Machine-learning estimates for known or invented materials.

When As-doped Au at 550 K is calculated with ML-DFT (r2SCAN), the free energy of segregation to grain boundaries is -0.39 eV.